A fitted model's guesses for known or invented materials

## BaSrSn$_{6}$Pt in P$\bar{6}$2m
ML-r²SCAN results
reflectivity (633 nm): 62.2 %

## Ba$_{2}$HfZrAs$_{4}$ in F$\bar{4}$3m
ML-r²SCAN results
reflectivity (633 nm): 35.3 %

## Hf$_{3}$NbRu$_{2}$ in P4$_{1}$2$_{1}$2
ML-r²SCAN results
reflectivity (633 nm): 56.4 %

## Ti2AgN in Cmcm
ML-r²SCAN results
reflectivity (633 nm): 56.4 %

## Mn$_{2}$Nb$_{2}$Al$_{9}$Cr$_{4}$ in I4/mmm
ML-r²SCAN results
reflectivity (633 nm): 53.6 %

## Co$_{2}$HfAg in Fm$\bar{3}$m
ML-r²SCAN results
reflectivity (633 nm): 57.3 %

## RhPt$_{3}$Al$_{4}$ in I4/mmm
ML-r²SCAN results
reflectivity (633 nm): 54.9 %

## Sn$_{3}$Al$_{2}$ in P4/mbm
ML-r²SCAN results
reflectivity (633 nm): 86.6 %

## La2Au3Sn3 in Pmmm
ML-r²SCAN results
reflectivity (633 nm): 68.0 %

## Ti$_{2}$Fe$_{2}$Re$_{4}$GeB$_{4}$ in Immm
ML-r²SCAN results
reflectivity (633 nm): 54.4 %

## NbNi$_{7}$Ir$_{6}$W in P6$_{3}$/mmc
ML-r²SCAN results
reflectivity (633 nm): 65.3 %

## Ta$_{4}$Ti$_{12}$CoRu$_{7}$ in Cmmm
ML-r²SCAN results
reflectivity (633 nm): 57.2 %

## Sr3Mn24SiGe11Bi2 in I4/mmm
ML-r²SCAN results
reflectivity (633 nm): 48.8 %

## ZrPt$_{2}$ in Pnma
ML-r²SCAN results
reflectivity (633 nm): 53.5 %

## NiCdIn$_{4}$ in I4/mcm
ML-r²SCAN results
reflectivity (633 nm): 71.1 %

## HfFe$_{2}$BiO$_{2}$ in Pc
ML-r²SCAN results
reflectivity (633 nm): 41.7 %

## Sr$_{4}$Ti$_{2}$Zn$_{4}$InSi$_{7}$ in R3m
ML-r²SCAN results
reflectivity (633 nm): 46.8 %

## Pt$_{6}$Cu$_{2}$Al in P4$_{2}$/mnm
ML-r²SCAN results
reflectivity (633 nm): 69.0 %

## Ba4Pd2Au in I-42d
ML-r²SCAN results
reflectivity (633 nm): 44.1 %

## ZrRh$_{2}$Pd in Pmmn
ML-r²SCAN results
reflectivity (633 nm): 56.2 %

## RuPd$_{2}$Al$_{3}$ in P4/mmm
ML-r²SCAN results
reflectivity (633 nm): 55.6 %

## Sr$_{4}$Zn$_{2}$Rh in R$\bar{3}$m
ML-r²SCAN results
reflectivity (633 nm): 57.9 %

## AlSb2Te4 in Cmcm
ML-r2SCAN+rVV10 results
reflectivity (633 nm): 56.8 %

## Ba$_{2}$Ac$_{2}$Ge in R$\bar{3}$m
ML-r2SCAN+rVV10 results
reflectivity (633 nm): 47.0 %